Crystal	Symmetry	Method	Valence-band spin-splitting coefficient α [eV Å]
CeMo$_2$S$_8$	P-3m1	ML-r²SCAN with spin–orbit coupling	0.0000